LaPd3Ga9 (space group C2/m), (100) surface / ML-r2SCAN meta-GGA / meta-GGA (r2SCAN) adsorption energy for *H: -0.08 eV
chalcopyrite MgGeSb$_2$(110) surface / ML-RPBE / DFT (RPBE) adsorption energy for H*: 0.21 eV
orthorhombic Pd$_2$Ag$_3$ intermetallic (space group #63), (001) slab / ML-r2SCAN meta-GGA / energy of adsorption of OH (r²SCAN meta-GGA): 0.52 eV
tetragonal BFeAs$_2$(102) surface (space group #129) / ML-BEEF-vdW, on RPBE's structures / BEEF-vdW adsorption energy of OOH: 3.14 eV
BaCa2Mg6Ag3 (space group P2/c), (010) surface / ML-RPBE / DFT (RPBE) adsorption energy for H*: -0.38 eV
hexagonal La$_6$V$_{14}$Pd$_4$C$_5$N$_3$(20$\bar{2}$1) surface (space group #187) / ML-RPBE / DFT (RPBE) adsorption energy for N*: -2.30 eV
trigonal Ti$_3$Al$_2$AuBN$_2$(01$\bar{1}$2) surface (space group #156) / ML-r2SCAN meta-GGA / meta-GGA (r2SCAN) adsorption energy for *F: -2.30 eV
tetragonal La$_{15}$BeAl$_7$GaPd$_{21}$(001) surface (space group #81) / an ML model of the study of adsorption in HSE06+D4 (starting from r2SCAN's structures) / adsorption energy of hydrogen from HSE06 with the D4 dispersion correction: -0.70 eV
hexagonal Ir$_2$GeN(10$\bar{1}$0) surface (space group #194) / ML-RPBE / DFT (RPBE) adsorption energy for H*: -0.41 eV
monoclinic Zr$_2$SnAsSe$_2$(001) surface (space group #11) / ML-RPBE / RPBE-calculated adsorption energy E$_{ads}$ for CO: -0.33 eV
orthorhombic barium aluminum germanide Ba$_2$AlGe$_2$(001) surface (space group #51) / ML-r2SCAN meta-GGA / meta-GGA (r2SCAN) adsorption energy for *H: -0.22 eV
MnNi3 (space group Pm-3m), (111) surface / ML-r2SCAN meta-GGA / meta-GGA (r2SCAN) adsorption energy for *N: -0.38 eV
AgRh2O4 (space group Amm2), (110) surface / ML-r2SCAN meta-GGA / meta-GGA (r2SCAN) adsorption energy for *O: 1.68 eV
monoclinic tantalum iridium germanide TaIr$_4$Ge$_3$(010) surface (space group #12) / ML-r2SCAN meta-GGA / meta-GGA (r2SCAN) adsorption energy for *H: -0.76 eV
rhombohedral V$_3$Ga$_3$Sn$_2$GeBiAu$_4$(01$\bar{1}$5) surface (space group #166) / ML-RPBE / RPBE-calculated adsorption energy E$_{ads}$ for CO: -0.95 eV
Sr3ZnTe4 (space group P-43m), (100) surface / an ML model of the study of adsorption in HSE06 (starting from r2SCAN's structures) / adsorption energy E$_{ads}$ of CO calculated with the HSE06 hybrid functional: -0.24 eV
cubic iron antimonide Fe$_3$Sb(100) surface (space group #223) / an ML model of the study of adsorption in HSE06 (starting from r2SCAN's structures) / HSE06 adsorption energy of S: -1.84 eV
hexagonal ErIrPb intermetallic (space group #189), (0001) slab / ML-RPBE / RPBE-calculated adsorption energy E$_{ads}$ for CO: -1.99 eV
Li10Cu15Pd3Rh2 (space group R3), (10-11) surface / ML-r2SCAN meta-GGA / meta-GGA (r2SCAN) adsorption energy for *H: -0.63 eV
NiPt3Zn2 (space group P4/mmm), (001) surface / ML-RPBE / DFT (RPBE) adsorption energy for O*: 1.19 eV
tetragonal Y$_2$Ag$_2$Fe intermetallic (space group #127), (211) slab / ML-RPBE / RPBE-calculated adsorption energy E$_{ads}$ for OH: -1.93 eV
tetragonal TiPt$_3$Al$_2$ intermetallic (space group #123), (113) slab / ML-RPBE / DFT (RPBE) adsorption energy for H*: -0.45 eV
hexagonal Zn$_2$GeC(10$\bar{1}$0) surface (space group #194) / ML-r2SCAN meta-GGA / energy of adsorption of OH (r²SCAN meta-GGA): -0.72 eV
rhombohedral Ta$_7$Hf$_6$ intermetallic (space group #166), (0001) slab / ML-r2SCAN meta-GGA / meta-GGA (r2SCAN) adsorption energy for *H: -1.19 eV
La3AgGeSe7(10-10) surface (space group P63, hexagonal) / ML-RPBE / DFT (RPBE) adsorption energy for S*: -0.09 eV
ScS (space group P-6m2), (11-20) surface / an ML model of the study of adsorption in HSE06 (starting from r2SCAN's structures) / adsorption energy E$_{ads}$ of CO calculated with the HSE06 hybrid functional: -1.86 eV
Mn2VS4 (space group P4122), (001) surface / ML-r2SCAN meta-GGA / energy of adsorption of OH (r²SCAN meta-GGA): 0.11 eV
rhombohedral Sc$_4$Ir$_3$Zn intermetallic (space group #166), (0001) slab / ML-BEEF-vdW, on RPBE's structures / BEEF-vdW nitrogen adsorption energy E$_{ads}$: -1.25 eV
tetragonal Sr$_2$TcPt intermetallic (space group #123), (001) slab / an ML model of the study of adsorption in HSE06 (starting from r2SCAN's structures) / HSE06 adsorption energy of H: -0.63 eV
rhombohedral Sn$_2$TeSe$_2$(01$\bar{1}$2) surface (space group #166) / ML-r2SCAN meta-GGA / meta-GGA (r2SCAN) adsorption energy for *H: 0.17 eV
orthorhombic yttrium scandium phosphide Y$_3$ScP$_4$(111) surface (space group #65) / an ML model of the study of adsorption in HSE06 (starting from r2SCAN+rVV10's structures) / HSE06 adsorption energy of S: -1.07 eV
orthorhombic sodium phosphide Na$_4$P$_3$(110) surface (space group #63) / an ML model of the study of adsorption in HSE06 (starting from r2SCAN's structures) / adsorption energy E$_{ads}$ of CO calculated with the HSE06 hybrid functional: -0.37 eV